Estimated by a model fitted to DFT

| Formula | Theory | Work of separation [J/m²] |
|---|---|---|
| P2O5 (100) [Pnma] deposited on Lu2Ti2O7 (110) [Fd-3m] | ML-estimated r2SCAN+rVV10 | 0.4 |